According to ML-DFT (r2SCAN), Mn₂IrCo₂ (111) (Cmmm) has an E_vac − E_F of 4.50 eV.

According to ML-r²SCAN+rVV10, Ba₂PdP₃ (100) (P2₁/c) has an E_vac − E_F of 2.66 eV.